# Neural-network predictions for known or invented materials (not simulated directly)

When tetragonal Mo9Ge [P4/m] is calculated with ML-r²SCAN, the elastic shear modulus is 114 GPa.